Neural-network predictions (not simulated directly).

Task: estimate the ML-r2SCAN result for the (203) face of Ge1 Rh1 Sc1 (space group #62).
Answer: work function Φ 4.0 eV